Tl₄CePu₃S₈ (R-3m) was studied in ML-r²SCAN+rVV10, where its formation energy from the elements equals -1.58 eV/atom.
glassy aluminum yttrium lanthanum oxide (Y/(Al+Y+La) = 0.1, La/(Al+Y+La) = 0.06) was studied in ML-r²SCAN with HSE06's shift (remark: a learned potential made the glass; this method failed a lab check), where its estimated optical band gap E_g from the Tauc plot equals 6.15 eV.
Within ML-DFT (r2SCAN), CeZr₆Ti₁₆TcO₄₈ (P2₁/m) is found to have a G of 73 GPa.
MgO(100) [Fm-3m] covered by Ag₂GeS₃(100) [Cmc2₁] was studied in ML-r²SCAN+rVV10 with HSE06 band edges, where its valence band offset ΔE_v (positive if lower in MgO) equals 0.61 eV.
melt-quenched amorphous Ni–Rh–Si (70 at.% Ni, 24 at.% Rh and 6 at.% Si) was studied in ML-DFT (r2SCAN) (remark: a learned potential made the glass), where its formation energy E_f equals 0.07 eV/atom.
Ca₅P₂HN (P4/mmm) was studied in ML-DFT (r2SCAN), where its electron band mass equals 0.59 m0.
A scandium substitutional on calcium (ScCa) in Ca₄AlNbO₈ (P2₁/c) was studied in ML-hybrid DFT (HSE06) (remark: further charges may be stable), where its donor level (+1/0) above E_v equals 4.21 eV.
Within ML-r²SCAN+rVV10, Cs₄AcAgI₆ (R3) is found to have an electron band mass of 0.94 m0.
Within ML-DFT (r2SCAN), the Ba₂La₄Bi₃N₂(116) surface (I4/mmm) is found to have a surface energy γ of 0.59 J/m^2.
Within ML-DFT (r2SCAN), TiH₁₆C₁₀ (P2₁/c) is found to have a total (electronic + ionic) dielectric constant of 4.62.
glassy Hf–Ge–S (57 at.% Hf, 19 at.% Ge and 24 at.% S) was studied in ML-r²SCAN+rVV10 (remark: a learned potential made the glass), where its density equals 11.08 g/cc.
Within ML-r²SCAN+rVV10, glassy Zn₀.₄₄In₀.₃₆Zr₀.₂Ox (remark: a learned potential made the glass) is found to have a formation energy E_f of -2.14 eV/atom.
melt-quenched amorphous Co–Nb–Si (67 at.% Co, 21 at.% Nb and 12 at.% Si) was studied in ML-DFT (r2SCAN) (remark: a learned potential made the glass), where its density equals 8.43 g/cc.
Within ML-DFT (r2SCAN), the MgHgNi₂O₄(0001) surface (P-3m1) is found to have a surface energy γ of 1.00 J/m^2.
Within ML-r²SCAN+rVV10, an Al₂TiO₅(010) [Cmcm]/SiO₂(01-11) [P3₂21] junction (remark: this method failed a lab check) is found to have an ideal work of separation (W_sep) of 1.89 J/m^2.
Within ML-HSE06 with spin–orbit coupling, the HgZnS (62.5% Hg)/ZnS₀.₆₈₇₅Se₀.₀₆₂₅Te₀.₂₅ heterojunction, pseudomorphic on GaSb(110) (remark: this method failed a lab check) is found to have a valence band offset ΔE_v (positive if lower in ZnS₀.₆₈₇₅Se₀.₀₆₂₅Te₀.₂₅) of -0.36 eV.
Within ML-DFT (r2SCAN), TeMg₂Ti₂O₇ (Imm2) is found to have a hole effective mass of 2.51 m0.
amorphous Ge12Sb20Se68 was studied in ML-r²SCAN+D3 (remark: a learned potential made the glass), where its energy of formation equals -0.15 eV/atom.
Within ML-r²SCAN+rVV10 with HSE06 band edges, a Co₂MnSi(110) [Fm-3m]/AgCd₂GaS₄(100) [Pmn2₁] Schottky contact (remark: this method failed a lab check) is found to have an n-type SBH of 0.28 eV.
Within ML-r²SCAN with HSE06 band edges, Al on Mg's site in Mg2SnGeN4 (Pmn21) (remark: further charges may be stable) is found to have a donor level (+1/0) above E_v of 2.69 eV.
MgZn₄Ge (F-43m) was studied in ML-DFT (r2SCAN), where its estimated electronic band gap equals 0.00 eV.
Within ML-r²SCAN+rVV10, a neutral I vacancy in Cs7Rb2Ag3Sb2I6 (R-3m) (I-rich) is found to have a ΔE_f of 3.79 eV.
the β-Al₀.₇₅In₀.₅Ga₀.₇₅O₃/β-(Al₀.₇₅In₀.₂₅)₂O₃ heterojunction, pseudomorphic on β-Ga₂O₃(010) was studied in an ML model of a dielectric-dependent hybrid with spin–orbit coupling (remark: this method failed a lab check), where its conduction band offset ΔE_c (positive if lower in β-Al₀.₇₅In₀.₅Ga₀.₇₅O₃) equals 0.88 eV.
Within ML-DFT (r2SCAN), BiGaTeO6 (P312) (remark: without LO-TO splitting) is found to have a top zone-centre optical mode of 690 cm^-1.
Within ML-r²SCAN+rVV10, 1L GaS/Al(100) is found to have a work of separation without relaxation of 0.27 J/m^2.
glassy Ge–Si–Sb–Te (27 at.% Ge, 48 at.% Si, 19 at.% Sb and 6 at.% Te) was studied in ML-hybrid DFT (HSE06) (remark: a learned potential made the glass), where its estimated band gap excluding tail states equals 1.56 eV.
glassy Si-P-Ca-O-N (cation ratio Si:P:Ca = 64:28:8, N/(N+O) = 0.15) was studied in ML-r²SCAN+rVV10 (remark: a learned potential made the glass), where its formation energy E_f equals -2.53 eV/atom.
Within ML-r²SCAN+rVV10 with HSE06 band edges, an yttrium substitutional on strontium (YSr) in SrTe (strontium telluride) (Fm-3m) (growth conditions most conducive to defect formation) (remark: further charges may be stable) is found to have a defect formation energy at mid-gap of -0.63 eV.
Within ML-DFT (r2SCAN), the a-SiO₂/a-HfO₂ interface with Dy–Po oxide interlayer (cation ratio 75:25) (remark: a learned potential made the glass; this method failed a lab check; the HfO2 is largely crystalline) is found to have a Vth change of -0.684 V.
Mn6Bi2S9 (P-31m) was studied in ML-r²SCAN+rVV10, with HSE06's ε∞, where its total (electronic + ionic) dielectric constant equals 35.9.
glassy Ta₀.₅₇Hf₀.₂₇Ti₀.₁₁Zr₀.₀₅Ox was studied in ML-r²SCAN+rVV10 (remark: a learned potential made the glass), where its density equals 7.65 g/cc.
glassy Sn–Ge–As–S (26 at.% Sn, 25 at.% Ge, 22 at.% As and 27 at.% S) was studied in ML-r²SCAN+rVV10 (remark: a learned potential made the glass), where its density equals 4.86 g/cc.